Surrogate-model predictions

At the ML-HSE06 level, S_O-F_O in sapphire (Al2O3) (remark: shallow levels aren't counted) shows a (+2/+1) level relative to the valence band maximum of 1.29 eV.

According to estimated HSE06, Nb_Al-As_N in wurtzite AlN (remark: shallow levels aren't counted) has a (+4/+2) level relative to the valence band maximum of 0.1 eV.

According to ML-estimated HSE06, Sc_Hf-In_Zr in ordered Hf0.5Zr0.5O2 (Pc) (an ordered alloy) (remark: shallow levels aren't counted) has a (0/-2) level relative to the valence band maximum of 1.16 eV.

At the surrogate HSE06 level, Nb on Si's site next to Se on N's site in beta-Si3N4 (P63/m) (remark: shallow levels aren't counted) shows a (+1/0) level relative to the valence band maximum of 3.14 eV.

At the ML-HSE06 level, Ni_i-Fe_i in monoclinic ZrO2 (P2_1/c) (remark: shallow levels aren't counted) shows a (-1/-2) level relative to the valence band maximum of 4.99 eV.

According to ML-estimated HSE06, Li_i-As_Si in α-quartz SiO2 (P3_221) (remark: shallow levels aren't counted) has a (+1/0) level relative to the valence band maximum of 2.85 eV.

At the ML-HSE06 level, P_O-Li_Hf in o-HfO2 (Pca2_1) (remark: shallow levels aren't counted) shows a (-2/-4) level relative to the valence band maximum of 3.56 eV.

At the ML-predicted HSE06 level, C_i-Ti_Si in 4H-SiC (remark: shallow levels aren't counted) shows a (+2/+1) level relative to the valence band maximum of 0.94 eV.

At the surrogate HSE06 level, N_i-Li_B in hexagonal BN (remark: shallow levels aren't counted) shows a (-2/-3) level relative to the valence band maximum of 4.7 eV.

According to estimated HSE06, Cu on Ge's site next to Zn on Ge's site in α-quartz GeO2 (P3121) (remark: shallow levels aren't counted) has a (-1/-2) level relative to the valence band maximum of 2.94 eV.

At the ML-predicted HSE06 level, V_O-V_Mg in rock salt MgO (remark: shallow levels aren't counted) shows a (+2/+1) level relative to the valence band maximum of 0.08 eV.